Values estimated by a neural network for materials that may not exist (not first-principles results).

Ca2Zn5Si3 [P4mm] was studied in ML-r2SCAN, where its modulus of rigidity equals 48.3 GPa.
Within ML-r2SCAN, amorphous Sn48As29In13Zn10 oxide (remark: a learned potential made the glass) is found to have a zero-frequency dielectric constant of 13.1.
the Ti2MnF12 (10-1) surface [P-1] (from the bulk band edges) was studied in ML-r2SCAN+U+rVV10, where its E_vac − E_VBM equals 10.78 eV.
Within ML-r2SCAN+rVV10 with HSE06 band edges, a Ta2B (101) (I4/mcm) contact to BAs (111)B (F-43m), fit 2 (remark: this method failed a lab check) is found to have an electron Schottky barrier of 1.20 eV.
Sc5Ge5Pd3Au2 [P6_3mc] was studied in ML-r2SCAN, quasi-harmonic to first order, where its r2SCAN-calculated average linear thermal expansivity at T = 300 K equals 12.3 ×10⁻⁶ K⁻¹.
Within an ML model of a dielectric-dependent hybrid + spin-orbit coupling, the Sr0.5Pb0.5ZrO3/PbHfO3 heterojunction, pseudomorphic on Ba0.5Pb0.5Zr0.5Ge0.5O3(001) (remark: this method failed a lab check) is found to have a valence band offset (first layer relative to the second layer) of 0.13 eV.
the BaMg2P2 (0001) (P-3m1)/K2PtS2 (011) (Immm) heterojunction was studied in ML-r2SCAN+rVV10 with HSE06 band edges, where its valence band offset (film relative to the substrate) equals 0.64 eV.
A neutral Ag vacancy in AgPbZrNbO6 [R3] (Ag-rich) was studied in ML-r2SCAN, where its ΔE_f equals 0.97 eV.
Within ML-HSE06 + spin-orbit coupling, the InAlP (In content 75%)/ZnMgSe (Zn content 75%) heterojunction, pseudomorphic on GaAs(001) (remark: this method failed a lab check) is found to have a valence band offset (first layer relative to the second layer) of 0.57 eV.
SmScS3 [P-1] was studied in ML-r2SCAN+rVV10 (remark: without LO-TO splitting), where its highest-frequency Γ mode without LO–TO splitting equals 361 cm-1.
amorphous tantalum silicon magnesium yttrium oxynitride (Si/(Ta+Si+Mg+Y) = 0.38, Mg/(Ta+Si+Mg+Y) = 0.08, Y/(Ta+Si+Mg+Y) = 0.04, N/(N+O) = 0.15) was studied in ML-HSE06 (remark: a learned potential made the glass), where its estimated electronic band gap taking tail states into account equals 3.89 eV.
CrP2 deposited on β-Ga2O3 (100) was studied in ML-r2SCAN, where its specific interfacial energy equals 1.72 J/m^2.